Rough figures, taken from calculations and perturbed at random.

The short answer is that the approximate HSE06 metastable trap depth E$_c$ − E$_t$ (+/0) for the Te-O pair (TeAs–OAs) in zinc-blende GaAs (F$\bar{4}$3m) (remark: the host may rearrange around O_As–Te_As(0)) is about 1.26 eV.
Note that the approximate r2SCAN GB segregation energy at the energetically preferred site for Cd-doped Ta at 550 K is about -0.4 eV.
For Ru-doped Ta at 700 K, the approximate r2SCAN GB segregation free energy is -0.20 eV.
Note that the approximate r2SCAN (VASP, unrelaxed) n-SBH change for a-Ti$_{0.50}$(Si,Ge)0.50/Si$_{0.5}$Ge$_{0.5}$ contact sample #11 with As_Ge at film site #3 (1 Ti + 3 Ge coordination) is about -0.18 eV.
If you need the binding energy E$_b$ for neutral pair from neutral constituents (energy released on pairing) for the Zr-C pair (ZrSi–CSi) in alpha-quartz SiO$_2$ (P3$_2$21), approximate HSE06 gives 0.8 eV.
For reference, the approximate r2SCAN energy at the top of the highest solute-atom jump for F migration by the vacancy mechanism in GeO2 (P3121, α-quartz, on O's site, paired with a vacancy of O, charge +3) (remark: The guest and the vacancy have formal charges of one sign, so they may repel, and be kept together only by the definition; In r2SCAN a form with the empty site further from the guest, or the host further rearranged, lies up to 0.2 eV below the lowest compact form) is about 1.7 eV.
For Ti interstitial migration in rhombohedral LiTaO$_3$ (R3c, 4+ charge state), the E$_{mig}$ for 3D diffusion at the approximate HSE06 level of theory is about 3.68 eV.
In approximate r2SCAN+rVV10 with HSE06 band edges, the n-type Schottky barrier height associated with R-3m As(0001) on P-31m CdAs2O6(10-11) (remark: this method failed a lab check: a barrier's change between two metals on one substrate) is 0.85 eV.
[approximate r2SCAN+rVV10 with HSE06 band edges] The conduction band offset ΔE$_c$ (positive if lower in MoTeSe) for WTeS on MoTeSe is about -0.3 eV.
For a vertical SiH/MoSi$_2$N$_4$ heterostructure of monolayers, approximate r2SCAN+rVV10 with HSE06 band edges gives the conduction band offset ΔE$_c$ (positive if lower in MoSi$_2$N$_4$) as 1.05 eV.
With the approximate r2SCAN functional, the energy for Si-site substitution in the sixth atomic plane of Si with respect to the main interfacial site for Pb in place of Ge or Si at the interface of Si0.5Ge0.5 on Si(001) (1.69×10¹⁴ per cm²) (remark: the alloy is an ordered stand-in) works out to 0.11 eV.
Our approximate HSE06 + spin-orbit coupling estimate of the valence band offset ΔE$_v$ (positive if lower in MgS$_{0.375}$Te$_{0.625}$) for ZnSe0.25Te0.75/MgS0.375Te0.625 on GaSb(110) is 0.7 eV.
Here the energy difference ΔE (substitutional site in the 2nd Ge atomic plane minus main interfacial site) for the Ge/Si(001) heterostructure with an interfacial Ge or Si atom replaced by Tl (1.69 x 10^14 cm^-2) is given by approximate HSE06 as -0.1 eV.
Question: For a vacancy of O next to a vacancy of O in HfSiO4 (I41/amd), what is the binding energy E$_b$ for (V$_{\mathrm{O}}$–V$_{\mathrm{O}}$)$^{2+}$ formed from V$_{\mathrm{O}}^{0}$ + V$_{\mathrm{O}}^{2+}$ (energy released on pairing) in approximate HSE06? Answer: 0.7 eV.
As for C on O's site next to F on O's site in monoclinic HfO2 (P21/c) (remark: C_O–F_O(+5) may not be converged), the trap level E$_t$ − E$_v$ (5+/4+) with approximate HSE06 comes out at 2.74 eV.
Q: What is the approximate r2SCAN (VASP, relaxed, spin orbit: False) energy of segregation from the bulk for substitutional In on Si site 2 of plane 3, with 4 Si nearest neighbors, in sample 5 of an amorphous Ti$_{0.50}$Si$_{0.50}$ contact to Si? A: -1.14 eV.
When substitutional As on Si site 4 of plane 4, with 4 Si nearest neighbors, in sample 14 of an amorphous Ti$_{0.50}$Si$_{0.50}$ contact to Si is treated with approximate r2SCAN (VASP, relaxed, k points: 4), the energy of segregation from the bulk is about -0.6 eV.
